Estimates, from a fitted model

For each compound: ML-estimated fundamental band gap [eV]; ML-estimated volume per atom [Å³]; ML-estimated thermal conductivity [W m⁻¹ K⁻¹]
Ca<sub>3</sub>Mo<sub>2</sub>O<sub>7</sub>: 0.9 12.5 4.0
NdBWO6: 4.0 12.2 3.1
NbTl2AgS4 (P21/c): 2.1 26 0.51
CsSn<sub>0.13</sub>Ge<sub>0.87</sub>Cl<sub>3</sub> (R3m, No. 160): 3.1 32 0.48
SrYTlO<sub>3</sub>: 3.3 17.3 1.5
Mg5SeS4: 4.9 18.3 3.7
LiLaGeSe<sub>4</sub> (P2<sub>1</sub>2<sub>1</sub>2<sub>1</sub>, No. 19): 2.2 25 1.0
Be<sub>2</sub>CoBiS<sub>5</sub>: 1.2 18.4 1.7